Surrogate-model predictions

With surrogate HSE06, we obtain for a defect pair of the vanadium interstitial and a vacancy on the Hf sublattice in monoclinic HfO₂ (remark: shallow levels aren't counted) a triple donor level (2+/3+) below E_c of 5.19 eV.